Learned estimates of DFT results for real and hypothetical materials (not simulated directly)

- crystalline Mo3WN4/a-HfSiO4 interface, interfacial oxygen 4.5 nm⁻²: ML-r²SCAN (remark: a learned potential made the glass; this method failed a lab check) effective work function of the metal on the dielectric 5.23 eV
- largely disordered PbW on amorphous Al2O3 with 4.5 O/nm² between them: ML-r²SCAN (remark: a learned potential made the glass; this method failed a lab check) effective work function of the metal on the dielectric 4.48 eV